To the reader: each result here is what a machine-learned model estimates the named functional would give, not a calculation or measurement. Some random noise has been added.

For a P–Fe defect pair (P_O–Fe_Ti) in rutile TiO2, the ML-estimated HSE06 binding energy (positive if they attract) (between neutral defects) is 2.9 eV.
ML-estimated HSE06 | the Na–P complex ($\mathrm{Na_{La}}$–$\mathrm{P_{O}}$) in A-La$_{2}$O$_{3}$ | binding energy of the complex (neutral defects, > 0 is attractive) | 0.15 eV
With ML-estimated HSE06, the association energy (neutral pair from neutral constituents, > 0 is attractive) for Ga on Al's site next to interstitial C in rhombohedral LaAlO3 (R-3c) is about 0.5 eV.
The value we adopt for the ML-estimated HSE06 binding energy (positive if bound) for neutral pair from neutral constituents of a C interstitial paired with a Cl atom occupying an O lattice site (C_{i}–Cl_{O}) in α-quartz GeO2 (P3121) is 1.27 eV.
With the ML-estimated HSE06 functional, the binding energy (positive if they attract) (between neutral defects) for a defect pair of a substitutional Li impurity at the Ge site and a vanadium interstitial in quartz-type GeO<sub>2</sub> works out to 9.4 eV.
In the case of Ta on Ce's site next to interstitial Cr in ceria (CeO2) (Fm-3m), the binding energy (positive if they attract) (between neutral defects) from ML-estimated HSE06 is 1.7 eV.
In the ML-estimated HSE06 description of the complex formed by the nitrogen interstitial and the tantalum interstitial in zincblende GaP (F-43m, no. 216), the binding energy of the complex (> 0 is attractive) for neutral defects is 2.81 eV.
With ML-estimated HSE06, the association energy for neutral pair from neutral constituents (energy cost of separating the pair) for the Ta-Zr pair (Ta$_\text{i}$–Zr$_\text{i}$) in α-SnO is about 0.1 eV.
For a complex of a single W atom replacing Mo and a vacant Se site at nearest-neighbour separation in 1L MoSe₂ (remark: all defects neutral), ML-estimated HSE06 gives the defect-pair binding energy as 0.6 eV.
Evaluating the binding energy (positive if they attract) (between neutral defects) for a defect pair of phosphorus replacing oxygen and vanadium at an interstitial site in θ-aluminum(III) oxide with ML-estimated HSE06 gives 4.8 eV.
Question: For a nearest-neighbor Zr_Sr–Al_i pair in antiferrodistortive SrTiO3, what is the pairing energy (neutral defects, energy cost of separating the pair) in ML-estimated HSE06? Answer: 1.4 eV.
